At the ML-PBEsol level, the (001) face of yttrium selenide YSe$_{2}$ (P2$_{1}$/c, monoclinic) shows an ionization potential of 5.0 eV. According to ML-r²SCAN+rVV10, Ge$_{6}$Te$_{5}$Se (C2/m, monoclinic) has an average electron effective mass of 0.15 m_e. According to ML-HSE06, Y4Sc8Sn3Te6As3 (R3m) has an estimated band gap E$_{g}$ of 0.0 eV. At the ML-r2SCAN level, the ErH2/Ga2AsP(110) metal-semiconductor junction shows an interface energy per unit area of 0.1 J/m². At the ML-r2SCAN level, MnHf$_{3}$C$_{2}$As$_{2}$ (P3m1, trigonal) shows a shear elastic modulus of 105 GPa. At the ML-r²SCAN+rVV10 with HSE06 band edges level, the S$_{\mathrm{Br}}$ defect in ThNBr (P4/nmm, tetragonal) (in the growth that favours it most) (remark: further charges may be stable) shows a formation energy with the Fermi level at midgap of 0.5 eV. At the ML model of a learned potential level, a-Si$_{0.49}$Ta$_{0.31}$La$_{0.2}$O$_{2.06}$ shows a specific mass of 4.8 g/cc. At the ML-r²SCAN+rVV10 level, amorphous Ga43As38Zn19 oxide (remark: a learned potential made the glass) shows a Young's modulus of 78 GPa.